Q: What does ML-r2SCAN meta-GGA give for the AlCa14Sb(20-23) surface [No. 187]?
A: The surface energy is 0.54 J/m².

Q: What does ML-r2SCAN meta-GGA give for the AgBa3AsO6(10-10) surface [No. 167]?
A: The surface energy is 0.80 J/m².

Task: estimate the ML-r2SCAN meta-GGA result for the (10-17) surface of TiMo2C3 [R-3m].
Answer: surface energy 2.48 J/m²

Q: What does ML-r2SCAN+rVV10 give for the PdSrSeS2(100) surface [No. 20]?
A: The surface energy is 0.61 J/m².

Q: What does ML-r2SCAN meta-GGA give for the Ga3Ni2Ge(021) surface [No. 62]?
A: The surface energy is 1.16 J/m².

Task: estimate the ML-r2SCAN meta-GGA result for the Rh2CoSe6(001) surface [No. 12].
Answer: surface energy 0.51 J/m²

Q: What does ML-r2SCAN+rVV10 give for the BiSb15H48(31-1) surface [No. 8]?
A: The surface energy is 0.16 J/m².

Task: estimate the ML-r2SCAN+rVV10 result for the Sn2IrBa6(100) surface [No. 225].
Answer: surface energy 0.49 J/m²

Q: What does ML-r2SCAN meta-GGA give for the InZr3N(111) surface [No. 221]?
A: The surface energy is 1.62 J/m².

Q: What does ML-r2SCAN meta-GGA give for the B23C18Zn23(110) surface [No. 8]?
A: The surface energy is 1.29 J/m².

Task: estimate the ML-r2SCAN+rVV10 result for the SnP7(001) surface [No. 14].
Answer: surface energy 0.24 J/m²

Q: What does ML-r2SCAN meta-GGA give for the GeO(01-12) surface [No. 146]?
A: The surface energy is 0.33 J/m².